{"compound": "Ba3Ca6Ta4O11", "space_group": "Pmn21", "method": "ML-r2SCAN", "ΔEf [eV per atom]": -2.67}
{"compound": "trigonal K2SnAs2S6", "space_group": "P-3", "method": "ML-HSE06", "high-frequency dielectric constant": 5.33}